Surrogate-model predictions

estimated r2SCAN+rVV10 run on hafnium tritelluride (001) (P21/m)/antimony selenide (100) (Pnma) junction (remark: this method failed a lab check: work of separation) finished: ideal work of separation = 0.3 J m-2
estimated r2SCAN+rVV10 run on Pm-3m CoAl(100) on Fm-3m NaCl(100) (remark: this method failed a lab check: work of separation) finished: ideal work of separation = 0.9 J m-2
estimated r2SCAN+rVV10 run on chromium tetraboride (100) (Pnnm)/Zr2InN(0001) (P63/mmc) junction finished: ideal work of separation = 5.7 J m-2
estimated r2SCAN+rVV10 run on barium oxide (100) (Fm-3m)/Gd3BiO3(100) (C2/m) junction finished: ideal work of separation = 1 J m-2